{"formula": "Pb4ZrTi3O12", "sg": "I4mm", "case": "Bi on Pb's site, in the growth that favours it most", "xc": "ML-r²SCAN with HSE06 band edges", "remark": "further charges may be stable", "formation energy with the Fermi level at midgap [eV]": -0.19}
{"formula": "Y2WO6", "sg": "P2_12_12_1", "case": "substitutional Ta on the W site, optimal growth conditions for forming the defect", "xc": "ML-r²SCAN with HSE06 band edges", "remark": "further charges may be stable", "formation energy with the Fermi level at midgap [eV]": 0.26}
{"formula": "PbO", "sg": "Pbcm", "case": "interstitial Li, in the growth that favours it most", "xc": "ML-r²SCAN+rVV10 with HSE06 band edges", "remark": "further charges may be stable", "formation energy with the Fermi level at midgap [eV]": 0.76}
{"formula": "Lu5GaS9", "sg": "P-1", "case": "substitutional Br on the S site, optimal growth conditions for forming the defect", "xc": "ML-r²SCAN with HSE06 band edges", "remark": "further charges may be stable", "formation energy with the Fermi level at midgap [eV]": 0.35}
{"formula": "Na8TiSb4", "sg": "Fd-3m", "case": "missing Ti atom, optimal growth conditions for forming the defect", "xc": "ML-r²SCAN with HSE06 band edges", "remark": "further charges may be stable", "formation energy with the Fermi level at midgap [eV]": 1.37}
{"formula": "Ge5Bi4Se10S", "sg": "Cm", "case": "Ir at an interstitial site", "xc": "an ML model of the study of a defect (r²SCAN+rVV10, against HSE06's band edges)", "remark": "further charges may be stable", "defect formation energy at mid-gap under the most favorable growth conditions [eV]": 2.10}
{"formula": "Cd3SeS2", "sg": "Fdd2", "case": "Pr on Cd's site, in the growth that favours it most", "xc": "ML-r²SCAN+rVV10 with HSE06 band edges", "remark": "further charges may be stable", "formation energy with the Fermi level at midgap [eV]": 0.59}
{"formula": "Zn2GeSnP4", "sg": "I-4", "case": "Al on Ge's site, in the growth that favours it most", "xc": "ML-r²SCAN+rVV10 with HSE06 band edges", "remark": "further charges may be stable", "formation energy with the Fermi level at midgap [eV]": -0.14}
{"formula": "LiMoP3SeS8O5", "sg": "P1", "case": "missing Li atom", "xc": "an ML model of the study of a defect (r²SCAN+rVV10, against HSE06's band edges, with one trapped carrier's self-interaction removed)", "remark": "further charges may be stable", "defect formation energy at mid-gap under the most favorable growth conditions [eV]": 0.55}
{"formula": "Zn3Se2S", "sg": "Cc", "case": "Br on S's site, in the growth that favours it most", "xc": "ML-r²SCAN with HSE06 band edges", "remark": "further charges may be stable", "formation energy with the Fermi level at midgap [eV]": 0.17}
{"formula": "Y2Si2O7", "sg": "P2_1/c", "case": "substitutional Bi on the O site, optimal growth conditions for forming the defect", "xc": "ML-r²SCAN with HSE06 band edges", "remark": "further charges may be stable", "formation energy with the Fermi level at midgap [eV]": 3.48}
{"formula": "MgS", "sg": "P63mc", "case": "Mg on S's site, in the growth that favours it most", "xc": "ML-r²SCAN+rVV10 with HSE06 band edges", "remark": "further charges may be stable", "formation energy with the Fermi level at midgap [eV]": 2.28}
{"formula": "Zn3TeSe2", "sg": "Cc", "case": "substitutional O on the Se site, optimal growth conditions for forming the defect", "xc": "ML-r²SCAN+rVV10 with HSE06 band edges", "remark": "further charges may be stable", "formation energy with the Fermi level at midgap [eV]": 1.05}
{"formula": "Sr3Ti8Tc2O23", "sg": "R-3m", "case": "substitutional Mg on the Tc site, optimal growth conditions for forming the defect", "xc": "ML-r²SCAN with HSE06 band edges", "remark": "further charges may be stable", "formation energy with the Fermi level at midgap [eV]": 1.32}
{"formula": "NaB3H8", "sg": "Pmmn", "case": "interstitial H, optimal growth conditions for forming the defect", "xc": "ML-r²SCAN with HSE06 band edges", "remark": "further charges may be stable", "formation energy with the Fermi level at midgap [eV]": 1.61}
{"formula": "Ba2HfTiO6", "sg": "P4mm", "case": "substitutional Br on the O site, optimal growth conditions for forming the defect", "xc": "ML-r²SCAN with HSE06 band edges", "remark": "further charges may be stable", "formation energy with the Fermi level at midgap [eV]": 1.29}
{"formula": "SrY2Sn2O7F2", "sg": "P-1", "case": "Zr on Y's site, in the growth that favours it most", "xc": "ML-r²SCAN with HSE06 band edges", "remark": "further charges may be stable", "formation energy with the Fermi level at midgap [eV]": -0.16}
{"formula": "Lu2ZrO5", "sg": "C2/c", "case": "substitutional F on the O site", "xc": "an ML model of the study of a defect (r²SCAN, against HSE06's band edges, with one trapped carrier's self-interaction removed)", "remark": "further charges may be stable", "defect formation energy at mid-gap under the most favorable growth conditions [eV]": -1.21}
{"formula": "Bi2Se3", "sg": "R-3m", "case": "substitutional Sc on the Bi site, optimal growth conditions for forming the defect", "xc": "ML-r²SCAN+rVV10 with HSE06 band edges", "remark": "further charges may be stable", "formation energy with the Fermi level at midgap [eV]": 0.08}
{"formula": "Zn2GeAs4", "sg": "Pnma", "case": "Li on Ge's site, in the growth that favours it most", "xc": "ML-r²SCAN with HSE06 band edges", "remark": "further charges may be stable", "formation energy with the Fermi level at midgap [eV]": 1.06}
{"formula": "MgGeN2", "sg": "Pna21", "case": "Zn on Ge's site, in the growth that favours it most", "xc": "ML-r²SCAN with HSE06 band edges", "remark": "further charges may be stable", "formation energy with the Fermi level at midgap [eV]": 3.51}
{"formula": "Zn4SeS3", "sg": "P-43m", "case": "N on S's site, in the growth that favours it most", "xc": "ML-r²SCAN with HSE06 band edges", "remark": "further charges may be stable", "formation energy with the Fermi level at midgap [eV]": 1.54}
{"formula": "MgCu2AgPdF10", "sg": "C2/c", "case": "missing Mg atom, optimal growth conditions for forming the defect", "xc": "ML-r²SCAN with HSE06 band edges", "remark": "further charges may be stable", "formation energy with the Fermi level at midgap [eV]": 1.00}
{"formula": "Sr4Zr3TiO12", "sg": "P-1", "case": "F on O's site, in the growth that favours it most", "xc": "ML-r²SCAN with HSE06 band edges", "remark": "further charges may be stable", "formation energy with the Fermi level at midgap [eV]": -1.53}